Immm Sr2PdO3(001) on P-62m CaAgAs(0001), fit 2 by ML-r2SCAN+rVV10 (remark: this method failed a lab check) => work of interfacial separation 1.00 J m⁻²
Ag₀.₂₃Mg₀.₀₅Te₀.₇₂ glass by ML-r2SCAN with HSE06's shift (remark: a learned potential made the glass; this method failed a lab check) => estimated Tauc band gap 0.44 eV
(112)-oriented tetragonal ordered CdTe₀.₅Se₀.₅ surface (P-4m2), from the bulk band edges by ML-r2SCAN+rVV10 => ionization potential 5.68 eV
AgSc2O2(PO4) (Cmm2) by ML-DFT-r2SCAN => ε_elec from r2SCAN 3.83